{"formula": "Ca6Ti4AlAg3O17", "sg": "Cm, monoclinic", "case": "Pt on the Ag site", "xc": "ML-r²SCAN with HSE06 band edges", "remark": "further charges may be stable", "(+1/0) charge transition level above the VBM [eV]": 1.85}
{"formula": "Na3TaZn3Sb2P6", "sg": "P21, monoclinic", "xc": "ML-r2SCAN meta-GGA", "electronic dielectric constant": 9.6}
{"formula": "amorphous tantalum silicon oxide (Si/(Ta+Si) = 0.29)", "xc": "ML-r²SCAN+rVV10", "remark": "a learned potential made the glass", "material density [g cm⁻³]": 5.98}
{"formula": "YAlAg2Po4", "sg": "I-42d, tetragonal", "xc": "ML-HSE06 hybrid DFT", "estimated band gap [eV]": 1.04}
{"formula": "YTiPd2", "sg": "P4/mmm", "xc": "ML-r2SCAN meta-GGA", "enthalpy of formation [eV per atom]": -0.66}
{"formula": "Ca2PrCu2GaO7", "sg": "P1, triclinic", "xc": "ML-r2SCAN meta-GGA", "me* [m₀]": 1.24}
{"formula": "Li6Nd6Ti9WO33", "sg": "Cc, monoclinic", "xc": "ML-r2SCAN meta-GGA", "enthalpy of formation [eV per atom]": -3.26}
{"formula": "Im-3m Mo(110) on top of I-42m Cu2ZnGeSe4(001)", "xc": "ML-r²SCAN+rVV10 with HSE06 band edges", "remark": "this method failed a lab check", "n-type barrier height [eV]": 0.42}
{"formula": "WO(PO4)", "sg": "Pna21, orthorhombic", "case": "(010) surface", "xc": "ML-r²SCAN+U", "surface energy [J m-2]": 1.07}
{"formula": "ZnW2O5", "sg": "Cmmm, orthorhombic", "case": "neutral O monovacancy, O-rich", "xc": "ML-r2SCAN meta-GGA", "formation enthalpy [eV]": 4.86}
{"formula": "Ga4GeSb2Te", "sg": "I-42m, tetragonal", "xc": "ML-r²SCAN+rVV10", "me* [m₀]": 0.063}
{"formula": "amorphous W85La5Hf10", "xc": "ML-r2SCAN meta-GGA", "remark": "a learned potential made the glass", "formation energy per atom [eV per atom]": 0.42}
{"formula": "monolayer GeS on Ni(100)", "xc": "ML-r²SCAN+rVV10", "ideal work of separation (unrelaxed) [J m-2]": 3.51}
{"formula": "Mg4Ti10InSnC4", "sg": "P4mm, tetragonal", "xc": "ML-r2SCAN meta-GGA", "estimated band gap [eV]": 0.00}
{"formula": "(20-3) ordered K0.5Li1.5Al2Se3 surface", "sg": "C2/m, monoclinic", "xc": "ML-RPBE", "DFT-RPBE adsorption energy E_ads of H [eV]": 0.22}
{"formula": "Zn3C2N30", "sg": "C2, monoclinic", "xc": "ML-r2SCAN meta-GGA", "me* [m₀]": 6.8}